Calculated results with some random noise added

Q: What does approximate HSE06 hybrid DFT give for an In_Hf-Mg_Hf pair in monoclinic HfO2 (space group P21/c, #14) (remark: the host may rearrange around In_Hf–Mg_Hf(0))?
A: The trap level E_t − E_v (0/−) is 0.57 eV.

Q: What does approximate HSE06 hybrid DFT give for Li migration by the interstitial mechanism in Al2O3 (space group C2/m) (θ-phase, charge +1)?
A: The ΔE_m ([0 1 0] direction) is 0.35 eV.

Task: estimate the approximate HSE06 hybrid DFT result for a Sc_Hf-Sc_Hf pair in monoclinic ordered Hf0.5Zr0.5O2 (space group Pc, #7) (ordered mixed crystal).
Answer: binding energy (Sc_Hf (q = -1) + Sc_Hf (q = -1) ⇌ (Sc_Hf-Sc_Hf) (q = -2), positive = bound) 0.24 eV

Q: What does approximate HSE06 hybrid DFT give for a vacancy of C next to a vacancy of C in 3C-SiC (space group F-43m)?
A: The binding energy (V_C (q = 0) + V_C (q = 0) ⇌ (V_C-V_C) (q = 0), positive = bound) is 1.39 eV.

Task: estimate the approximate HSE06 hybrid DFT result for a Ca_Ga-In_Ga pair in beta-Ga2O3 (space group C2/m, #12).
Answer: binding energy (Ca_Ga (q = 0) + In_Ga (q = 0) ⇌ (Ca_Ga-In_Ga) (q = 0), positive = bound) 0.17 eV